A fitted model's guesses for possibly hypothetical materials:

1. MnCsF3 in Pm-3m: ML-DFT (r2SCAN) hole mass 20 m_e
2. BeZnSn2As4 in I-4, Al on Zn's site, in the growth that favours it most: ML-r²SCAN with HSE06 band edges (remark: further charges may be stable) formation energy with Fermi level in mid gap 0.2 eV